Properties predicted by machine learning for possibly hypothetical materials:

According to ML-r²SCAN, a ScAl3 contact on AlN(000-1) has an interfacial energy γ of 1.71 J/m^2.